A fitted model's guesses for possibly hypothetical materials (not first-principles results)

monolayer h-BN on Sc(0001) by ML-r²SCAN+rVV10 -> unrelaxed work of separation 1.52 J/m²
junction between In0.3125Al0.6875As0.375Sb0.625 and Al0.6875Ga0.3125As0.5Sb0.5, coherently strained to (110)-oriented InAs by ML-HSE06 with spin–orbit coupling (remark: this method failed a lab check) -> electron barrier from the first layer into the second -0.15 eV
junction between Al0.5625Ga0.4375As0.1875Sb0.8125 and AlP1−xSbx (x = 0.625), coherently strained to (110)-oriented GaSb by ML-HSE06 with spin–orbit coupling (remark: this method failed a lab check) -> hole barrier from the first layer into the second 0.27 eV
junction between PbHfO3 and Ba0.5Pb0.5Hf0.5Ti0.5O3, coherently strained to (001)-oriented SrTiO3 by an ML model of a dielectric-dependent hybrid with spin–orbit coupling (remark: this method failed a lab check) -> electron barrier from the first layer into the second 0.15 eV
orthorhombic Be9Al4Zn3H36 (space group Pbam, no. 55) by ML-DFT-r2SCAN -> hole mass 2.17 m_e
cubic Mn (space group I-43m, no. 217), dilute limit of V doping by ML-DFT-r2SCAN -> heat of solution from its element -0.43 eV
monoclinic Mg2W3O8 (space group C2/m, no. 12), (100) face by ML-r²SCAN+U -> ionization potential 4.04 eV
Co(0001) on TiO2(110) (rutile structure) by ML-r²SCAN+rVV10 with HSE06 band edges -> electron barrier 0.46 eV
ZrN/GaN(10-10) interface by ML-r²SCAN with HSE06 band edges (remark: this method failed a lab check) -> electron barrier 0.53 eV
monoclinic V2Si2O8(SO4) (space group Cc, no. 9) by ML-DFT-r2SCAN -> electron effective mass 10.8 m_e
monoclinic BaIn3Ga7Se3S13 (space group P2, no. 3) by ML-r²SCAN+rVV10 -> electron effective mass 0.272 m_e
YTiRuSi2 (space group P-6m2) by ML-DFT-r2SCAN -> formation energy -0.83 eV/atom
BeSe (space group F-43m) by ML-DFT-r2SCAN -> electronic permittivity 5.58
SiS2 (space group C2/c), (100) surface by ML-r²SCAN+rVV10 -> ionization potential 6.59 eV
glassy Sc0.53Hf0.47O1.73 by ML-r²SCAN+rVV10 (remark: a learned potential made the glass) -> Young's modulus 144 GPa
triclinic H33C23SN7O6 (space group P-1, no. 2) by ML-r²SCAN+rVV10 -> electron effective mass 12.3 m_e